Estimated by a model fitted to DFT

the Ni (110)/YCo$_5$ (0001) interface was studied in ML-estimated r2SCAN+rVV10, where its work of separation equals 4 J/m².
the Ni$_3$S$_2$ (10$\bar{1}$1)/Si (111) interface was studied in ML-estimated r2SCAN+rVV10 (remark: this method failed a lab check: work of separation), where its work of separation equals 1.9 J/m².
Within ML-estimated r2SCAN+rVV10, R-3 Mo3Te4(01-12) on Fm-3m Pb(100) is found to have a work of separation of 0.5 J/m².
the tetragonal YSi$_2$ (001)/MnIr (110) interface was studied in ML-estimated r2SCAN+rVV10, where its work of separation equals 3.9 J/m².
the Mo$_3$Ge (100)/AgCl (100) interface was studied in ML-estimated r2SCAN+rVV10 (remark: this method failed a lab check: work of separation), where its work of separation equals 2 J/m².
Within ML-estimated r2SCAN+rVV10, the PdSi (111)/RuB$_2$ (110) interface is found to have a work of separation of 3.1 J/m².
Within ML-estimated r2SCAN+rVV10, the Ni$_2$In$_3$ (01$\bar{1}$1)/NbRu (101) interface is found to have a work of separation of 3 J/m².
Fm-3m NbC(100) on I41/amd Mo2N(100) was studied in ML-estimated r2SCAN+rVV10, where its work of separation equals 2.6 J/m².
Within ML-estimated r2SCAN+rVV10, the NiAl (110)/RbO (001) interface (remark: this method failed a lab check: work of separation) is found to have a work of separation of 0.5 J/m².
Within ML-estimated r2SCAN+rVV10, the PrPt$_2$ (111)/Re (0001) interface is found to have a work of separation of 4 J/m².
P6/mmm YCu5(11-21) on I4/mmm NbGa3(101) was studied in ML-estimated r2SCAN+rVV10, where its work of separation equals 2.9 J/m².
Within ML-estimated r2SCAN+rVV10, P63mc ZnS(0001)B on P63/mmc Zr2N2S(0001) is found to have a work of separation of 0.5 J/m².
the LuIr$_2$ (110)/TiGa$_3$ (112) interface was studied in ML-estimated r2SCAN+rVV10, where its work of separation equals 4 J/m².
the TaP (101)/Mo$_3$B$_2$ (201) interface was studied in ML-estimated r2SCAN+rVV10, where its work of separation equals 4 J/m².
Within ML-estimated r2SCAN+rVV10, Ni (111) on Na$_2$O (111) (antifluorite structure) (remark: this method failed a lab check: a work of adhesion's change between two substrates) is found to have a work of separation of 0.6 J/m².
the IrO$_2$ (100)/LiGa (111) interface was studied in ML-estimated r2SCAN+rVV10, where its work of separation equals 2.6 J/m².
Fm-3m ThN(100) on Fd-3m YNi2(111) was studied in ML-estimated r2SCAN+rVV10, where its work of separation equals 2.2 J/m².
Within ML-estimated r2SCAN+rVV10, the BaNbO$_3$ (100)/Au (111) interface is found to have a work of separation of 1.8 J/m².
Within ML-estimated r2SCAN+rVV10, the YF$_3$ (101)/ThO$_2$ (111) interface is found to have a work of separation of 1.1 J/m².
the CoPt (001)/Rh$_2$P (111) interface was studied in ML-estimated r2SCAN+rVV10, where its work of separation equals 3 J/m².
Within ML-estimated r2SCAN+rVV10, the Ti$_2$GaC (0001)/Sc$_2$C (01$\bar{1}$1) interface is found to have a work of separation of 3.2 J/m².
the KErTe$_2$ (10$\bar{1}$4)/RbDyO$_2$ (10$\bar{1}$1) interface was studied in ML-estimated r2SCAN+rVV10, where its work of separation equals 0.5 J/m².
the Tl (10$\bar{1}$1)/Bi$_2$GeO$_5$ (110) interface was studied in ML-estimated r2SCAN+rVV10 (remark: this method failed a lab check: work of separation), where its work of separation equals 0.7 J/m².
Within ML-estimated r2SCAN+rVV10, the MgGeN$_2$ (010)/ZnGa$_2$S$_4$ (100) interface is found to have a work of separation of 0.9 J/m².
the Cu$_3$Al (100)/Al$_4$CO$_4$ (110) interface was studied in ML-estimated r2SCAN+rVV10 (remark: this method failed a lab check: work of separation), where its work of separation equals 1 J/m².
Sr(001) on Mo-ended MoB2(0001) (rhombohedral MoB2 structure) was studied in ML-estimated r2SCAN+rVV10 (remark: this method has passed no lab check, and failed one on pairs that react), where its work of separation equals 1.8 J/m².
Fd-3m ZrMo2(110) on Fm-3m BaF2(110) was studied in ML-estimated r2SCAN+rVV10 (remark: this method failed a lab check: work of separation), where its work of separation equals 1.3 J/m².
Re (0001) on Na$_2$O (110) (antifluorite structure) was studied in ML-estimated r2SCAN+rVV10 (remark: this method failed a lab check: a work of adhesion's change between two substrates), where its work of separation equals 1.2 J/m².
Within ML-estimated r2SCAN+rVV10, the YPt$_3$ (100)/KZnF$_3$ (110) interface (remark: this method failed a lab check: work of separation) is found to have a work of separation of 1.3 J/m².
Within ML-estimated r2SCAN+rVV10, the IrSi (011)/Sr$_3$SnO (100) interface is found to have a work of separation of 2.2 J/m².
Within ML-estimated r2SCAN+rVV10, the V$_6$Si$_5$ (010)/Ta$_2$C (01$\bar{1}$1) interface is found to have a work of separation of 4.2 J/m².
Within ML-estimated r2SCAN+rVV10, the rhombohedral Ga$_2$O$_3$ (10$\bar{1}$1)/AlGaN$_2$ (010) [wurtzite (10-10)] interface is found to have a work of separation of 1.9 J/m².